ML-r²SCAN+rVV10 with HSE06 band edges gives a rhombohedral Pt₃Te₄(0001)/cubic SrTiO₃(110) Schottky contact (remark: this method failed a lab check) an electron injection barrier of 0.88 eV.
ML-r²SCAN+rVV10 with HSE06 band edges predicts that P63/mmc C(0001) on Cmc21 Bi2GeO5(100) (remark: this method failed a lab check) has an electron injection barrier of 0.36 eV.
ML-r²SCAN+rVV10 with HSE06 band edges gives Cmcm ScGe2(010) on R-3m MgCN2(01-12) (remark: this method failed a lab check) an electron injection barrier of 1.19 eV.
ML-r²SCAN+rVV10 with HSE06 band edges gives a bcc Cs(100)/orthorhombic K₂S₃(100) Schottky contact (remark: this method failed a lab check) an electron injection barrier of 0.50 eV.
ML-r²SCAN+rVV10 with HSE06 band edges predicts that a hexagonal Nb₂GaC(0001)/cubic Lu₂Ti₂O₇(100) Schottky contact (remark: this method failed a lab check) has an electron injection barrier of 0.55 eV.
ML-r²SCAN+rVV10 with HSE06 band edges gives a fcc Pd(111)/rhombohedral Ba₃Nb₂O₈(011̄5) Schottky contact (remark: this method failed a lab check) an electron injection barrier of 2.81 eV.
ML-r²SCAN+rVV10 with HSE06 band edges predicts that a tetragonal NbPd₃(112)/trigonal HfS₂(0001) Schottky contact (remark: this method failed a lab check) has an electron injection barrier of 0.28 eV.
ML-r²SCAN+rVV10 with HSE06 band edges gives a cubic CoSi₂(110)/hexagonal MoS₂(0001) Schottky contact (remark: this method failed a lab check) an electron injection barrier of 0.64 eV.
ML-r²SCAN+rVV10 with HSE06 band edges gives a tetragonal TiAlN₂(001) [rock salt (100)]/trirutile ZnSb₂O₆(100) Schottky contact (remark: this method failed a lab check) an electron injection barrier of -0.49 eV.
ML-r²SCAN+rVV10 with HSE06 band edges predicts that an AlB2-type YSi₂(101̄1)/wurtz-stannite Cu₂CdSiS₄(010) Schottky contact (remark: this method failed a lab check) has an electron injection barrier of 0.82 eV.
ML-r²SCAN+rVV10 with HSE06 band edges predicts that a tetragonal Sn(110)/orthorhombic SrCaGe(001) Schottky contact (remark: this method failed a lab check) has an electron injection barrier of 0.54 eV.
ML-r²SCAN+rVV10 with HSE06 band edges predicts that a cubic Ir(100)/monoclinic BiS₂(101̄) Schottky contact (remark: this method failed a lab check) has an electron injection barrier of 0.72 eV.
ML-r²SCAN+rVV10 with HSE06 band edges predicts that a CsCl-type NdZn(100)/cubic HfO₂(111) Schottky contact (remark: this method failed a lab check; 4f levels left out) has an electron injection barrier of 0.93 eV.
ML-r²SCAN+rVV10 with HSE06 band edges predicts that P63/mmc Tc(10-11) on I41/amd TiO2(101) (remark: this method failed a lab check) has an electron injection barrier of 0.15 eV.
ML-r²SCAN+rVV10 with HSE06 band edges predicts that a tetragonal TaO₂(100)/rhombohedral MoS₂(0001) Schottky contact (remark: this method failed a lab check) has an electron injection barrier of 0.47 eV.
ML-r²SCAN+rVV10 with HSE06 band edges gives a hexagonal MgB₂(101̄1)/monoclinic BiVO₄(010) Schottky contact (remark: this method failed a lab check) an electron injection barrier of 0.29 eV.
ML-r²SCAN+rVV10 with HSE06 band edges predicts that a cubic HoTl(110)/cubic CdS(110) Schottky contact (remark: this method failed a lab check; 4f levels left out) has an electron injection barrier of -0.14 eV.
ML-r²SCAN+rVV10 with HSE06 band edges predicts that a rock-salt LaBi(100)/cubic BAs(110) Schottky contact (remark: this method failed a lab check) has an electron injection barrier of 1.25 eV.
ML-r²SCAN+rVV10 with HSE06 band edges gives a hexagonal Pd₂Si(0001)/zircon-type NbBO₄(100) Schottky contact (remark: this method failed a lab check) an electron injection barrier of 0.46 eV.
ML-r²SCAN+rVV10 with HSE06 band edges gives a trigonal SiTe₂(011̄1)/chalcopyrite AgInTe₂(110) Schottky contact (remark: this method failed a lab check) an electron injection barrier of 0.38 eV.
ML-r²SCAN+rVV10 with HSE06 band edges gives a cubic Ca(110)/monoclinic AlGa₃N₄(010) [wurtzite (11-20)] Schottky contact (remark: this method failed a lab check) an electron injection barrier of 1.44 eV.
ML-r²SCAN+rVV10 with HSE06 band edges predicts that a body-centered tetragonal In(110)/orthorhombic Si₂N₂O(100) Schottky contact (remark: this method failed a lab check) has an electron injection barrier of 3.72 eV.
ML-r²SCAN+rVV10 with HSE06 band edges gives a cubic AuZn(100)/cubic BP(110) Schottky contact (remark: this method failed a lab check) an electron injection barrier of 1.43 eV.
ML-r²SCAN+rVV10 with HSE06 band edges gives a cubic VH₂(110)/zinc-blende AlSb(110) Schottky contact (remark: this method failed a lab check) an electron injection barrier of 0.96 eV.
ML-r²SCAN+rVV10 with HSE06 band edges gives a hexagonal Mo₂GaC(0001)/monoclinic B₄C(010) Schottky contact (remark: this method failed a lab check) an electron injection barrier of 2.37 eV.
ML-r²SCAN+rVV10 with HSE06 band edges gives a tetragonal CuAl₂(110)/delafossite CuCrO₂(112̄0) Schottky contact (remark: this method failed a lab check) an electron injection barrier of 1.47 eV.
ML-r²SCAN+rVV10 with HSE06 band edges predicts that a tetragonal Mo₂B(001)/cubic BP(110) Schottky contact (remark: this method failed a lab check) has an electron injection barrier of 1.18 eV.
ML-r²SCAN+rVV10 with HSE06 band edges predicts that a CrB-type TaB(010)/antifluorite K₂Te(111) Schottky contact (remark: this method failed a lab check) has an electron injection barrier of -0.03 eV.
ML-r²SCAN+rVV10 with HSE06 band edges predicts that a hcp Os(101̄1)/tetragonal BaMoO₄(101) Schottky contact (remark: this method failed a lab check) has an electron injection barrier of 1.11 eV.
ML-r²SCAN+rVV10 with HSE06 band edges predicts that a cubic TaN(100)/rhombohedral Bi₂GeTe₄(0001) Schottky contact (remark: this method failed a lab check) has an electron injection barrier of -0.66 eV.
ML-r²SCAN+rVV10 with HSE06 band edges predicts that a cubic Ca(110)/rhombohedral RbTmS₂(101̄1) Schottky contact (remark: this method failed a lab check; 4f levels left out) has an electron injection barrier of 0.06 eV.
ML-r²SCAN+rVV10 with HSE06 band edges predicts that an orthorhombic IrSi(010)/perovskite CaSnO₃(010) Schottky contact (remark: this method failed a lab check) has an electron injection barrier of 0.88 eV.